Estimates for ideal, clean interfaces

When Pnma TiSi(001) on I4/mcm Ni2B(110) is calculated with ML-estimated r²SCAN+rVV10, the work of separation is 3.7 J/m².
When F-43m TaRuSb(110) on Fd-3m C(110) is calculated with ML-estimated r²SCAN+rVV10, the work of separation is 4.23 J/m².